1. Al4Te2Se3O in Cc, at 300 K: ML-r2SCAN+rVV10 wave-like tunneling share of κ<sub>L</sub> in percent 2
2. LaMnO<sub>6</sub>SrTa in Pc, No. 7: ML-r2SCAN+U and HSE06 longitudinal d<sub>max</sub> 2 pC/N
3. TlAlPbCl6 in P312: ML-r2SCAN+U+rVV10 shifted to the HSE06 gap ideal PCE at 0.5 μm absorber thickness (direct transitions only) 0 %
4. Y4LuTe2S in P3: ML-r2SCAN+rVV10 width of the energy range where the principal components of Re ε differ in sign 0.00 eV
5. As<sub>2</sub>MgPd<sub>7</sub> in I4/mmm, No. 139: ML-DFT (r2SCAN) K/G 3.2
6. Bi<sub>5</sub>Ga<sub>6</sub>Li<sub>2</sub>Te<sub>3</sub>Zr in I-42d, No. 122: ML-r2SCAN+rVV10 D(E<sub>F</sub>) with spin-orbit interaction 0.18 per eV per atom
7. CrF<sub>6</sub>Mn in C2, No. 5: ML-r2SCAN+U+rVV10 energy separation to the next conduction band of the same spin 1.4 eV
8. Dy2Mn7Zn38Cu14 in P4/mmm: ML-DFT (r2SCAN) elastic stiffness constant C<sub>11</sub> 175 GPa
9. Al0.0625Ga0.9375As0.4375Sb0.5625/CdS0.5625Se0.4375 on GaSb(001): ML-HSE06 with spin–orbit coupling predicted band gap E<sub>g</sub> of CdS<sub>0.5625</sub>Se<sub>0.4375</sub> 1.6 eV
10. B<sub>14</sub>F<sub>2</sub>Li<sub>10</sub>O<sub>25</sub> in F23, No. 196: ML-DFT (r2SCAN) e⁻ polaron binding energy 330 meV
11. Au<sub>3</sub>In<sub>2</sub>Sb in Cmcm, No. 63: ML-DFT (r2SCAN) lowest plasmon energy 11 eV
12. CoF<sub>6</sub>NaRh in P312, No. 149: ML-r2SCAN+U vib. free energy (200 K) 39 meV atom⁻¹
13. Na<sub>3</sub>O<sub>4</sub>Ta in Pnma, No. 62: ML-r2SCAN+rVV10 E<sub>form</sub> (SOC) -2.5 eV/atom
14. AsCd<sub>8</sub>I<sub>4</sub>P<sub>2</sub>Sb in P1, No. 1: ML-r2SCAN+rVV10 shifted to the HSE06 gap long-wavelength Δn 0.07
15. La3Hf2Rh6Au2 in P321: ML-DFT (r2SCAN) interband ε<sub>2</sub> at 2 eV 21
16. V3SeP in Cmcm: ML-DFT (r2SCAN) (remark: probably metallic, and in good metals electrons carry most of the heat) κ<sub>min</sub> 1.2 W m-1 K-1